ML estimates for materials that may not exist (not calculations)

CuAlTeO6 (P42nm) was studied in ML-r2SCAN shifted to the HSE06 gap, where its ordinary refractive index at 589 nm equals 2.67.